Surrogate-model predictions

crystal	symmetry	case	theory	remark	result
tetragonal ZrO2	-	Au interstitial migration, singly negative	estimated DFT (r2SCAN)	-	migration barrier 1.54 eV
diamond cubic Si	Fd-3m	Pd–Bi complex (Pd_Si–Bi_Si)	ML-estimated hybrid DFT (HSE06)	-	pair binding energy (neutral defects, energy released on pairing) 0.82 eV
4H-SiC	P6_3mc	Au–As complex (Au_C–As_Si)	surrogate hybrid DFT (HSE06)	-	pair binding energy (As_Si[+] + Au_C[2-] → (As_Si-Au_C)[-], energy released on pairing) 1.8 eV
wurtzite BeO	P6_3mc	Sr–C complex (Sr_Be–C_O)	surrogate hybrid DFT (HSE06)	-	pair binding energy (C_O[3+] + Sr_Be[0] → (C_O-Sr_Be)[3+], energy released on pairing) 2.51 eV
2H-MoS2	P63/mmc	Sb on Mo's site next to Sc on Mo's site	ML-estimated hybrid DFT (HSE06)	-	pair binding energy (Sb_Mo[-] + Sc_Mo[2-] → (Sb_Mo-Sc_Mo)[3-], energy released on pairing) -0.71 eV
alpha-Al2O3	R-3c	Sn–Si complex (Sn_Al–Si_O)	ML-predicted hybrid DFT (HSE06)	-	pair binding energy (Si_O[2-] + Sn_Al[+] → (Si_O-Sn_Al)[-], energy released on pairing) 2.75 eV
polar orthorhombic HfO2	-	B interstitial migration, triply negative	estimated DFT (r2SCAN)	-	migration barrier 1.35 eV
HfZrO4	Pc	In on Hf's site next to Y on Hf's site, an ordered alloy	ML-estimated hybrid DFT (HSE06)	shallow levels aren't counted	trap level E_t − E_v (+/0) 0.52 eV
α-quartz GeO2	P3121	F on O's site next to W on Ge's site	ML-hybrid DFT (HSE06)	-	pair binding energy (F_O[+] + W_Ge[2+] → (F_O-W_Ge)[3+], energy released on pairing) -1.01 eV
bixbyite Sc2O3	-	Sn interstitial migration, net charge 0	ML-estimated DFT (r2SCAN)	-	migration barrier 1.31 eV
zinc-blende Si0.5Ge0.5	-	Y–O complex (Y_Si–O_Ge), ordered alloy	surrogate hybrid DFT (HSE06)	-	pair binding energy (O_Ge[+] + Y_Si[-] → (O_Ge-Y_Si)[0], energy released on pairing) 2.17 eV
bixbyite In2O3	-	K–I complex (K_i–I_O)	ML-hybrid DFT (HSE06)	-	pair binding energy (E_F at midgap, energy released on pairing) -0.25 eV
2H-WSe2	-	Ti–Ti complex (Ti_W–Ti_W)	surrogate hybrid DFT (HSE06)	-	pair binding energy (neutral defects, energy released on pairing) 0.11 eV
β-Ga2O3	-	K–C complex (K_Ga–C_Ga)	estimated hybrid DFT (HSE06)	-	pair binding energy (C_Ga[+] + K_Ga[2+] → (C_Ga-K_Ga)[3+], energy released on pairing) 1.12 eV
zinc-blende BAs	-	diffusion of the Ge_B-V_B complex, net charge 0	ML-DFT (r2SCAN)	-	migration barrier 3.85 eV
wurtzite AlN	-	Cr interstitial migration, doubly positive	estimated DFT (r2SCAN)	-	migration barrier 2.36 eV
α-quartz SiO2	-	Br interstitial migration, singly positive	ML-predicted hybrid DFT (HSE06)	-	migration barrier 0.54 eV
Ge	Fd-3m	P migration by the vacancy mechanism, diamond-cubic, on Ge's site, paired with a vacancy of Ge, charge 0	ML-predicted DFT (r2SCAN)	-	migration barrier 1.34 eV
GaAs	F-43m	F migration by the vacancy mechanism, zinc-blende, on As's site, paired with a vacancy of As, charge -1	ML-predicted hybrid DFT (HSE06)	-	migration barrier 2.58 eV
wurtzite ZnO	P63mc	Be on Zn's site next to a vacancy of O	ML-predicted hybrid DFT (HSE06)	-	pair binding energy (E_F at the VBM, energy released on pairing) 0.52 eV
TiO2	P42/mnm	Fe migration by the interstitial mechanism, rutile, charge 0	ML-estimated DFT (r2SCAN)	-	migration barrier 0.7 eV
zinc-blende ZnSe	-	Au interstitial migration, singly positive	ML-estimated DFT (r2SCAN)	-	migration barrier 0.45 eV